Estimated by a model fitted to DFT

* diamond cubic Si, complex of scandium at a silicon site and selenium substituting for silicon: surrogate HSE06 binding energy (positive if they attract) (Fermi level at mid-gap) 1.75 eV
* wurtzite GaN, substitutional Ba on the Ga site directly beside a single N vacancy: ML-estimated HSE06 binding energy (positive if they attract) (Fermi level at mid-gap) 2.11 eV